Estimated by a model fitted to DFT

[ML-r2SCAN] wurtzite BeO, interstitial La diffusion, triply positive: migration barrier = 2.59 eV
[ML-predicted HSE06] diamond cubic Si (space group Fd3̄m, no. 227), substitutional Sc impurity adjacent to a substitutional Sn impurity (Sc_Si–Sn_Si): E_bind (neutral pair from neutral constituents, positive means attraction) = 0.25 eV
[estimated HSE06] zinc-blende GaP, migration of the W_Ga–v_Ga pair, doubly negative: migration barrier = 2.57 eV
[ML-estimated HSE06] diamond-cubic Ge (space group Fd3̄m, no. 227), substitutional Bi impurity adjacent to a C interstitial (Bi_Ge–Cᵢ): E_bind (neutral pair from neutral constituents, positive means attraction) = 0.69 eV
[ML-estimated HSE06] A-La₂O₃, C on the O site adjacent to a Fe interstitial (C_O–Feᵢ): E_bind (EF = Ev + Eg/2, positive means attraction) = 0.31 eV
[ML-estimated r2SCAN] rock-salt TiN, migration of the Al_N–v_N pair: migration barrier = 3.92 eV
[surrogate HSE06] zinc-blende ZnS, Ga on the Zn site adjacent to W on the Zn site (Ga_Zn–W_Zn): E_bind ((Ga_Zn–W_Zn) (q = +2) formed from Ga_Zn (q = +1) + W_Zn (q = +1), positive means attraction) = -0.27 eV
[ML-estimated HSE06] orthorhombic Si₂N₂O (space group Cmc2₁, no. 36), Fe on the Si site adjacent to a Co interstitial (Fe_Si–Coᵢ): E_bind ((Fe_Si–Coᵢ) (q = -1) formed from Fe_Si (q = -2) + Coᵢ (q = +1), positive means attraction) = 2.61 eV